6H-SiC (000-1) covered by MoRh3 by ML-r²SCAN with HSE06 band edges (remark: this method failed a lab check) -> n-type Schottky barrier height 1.1 eV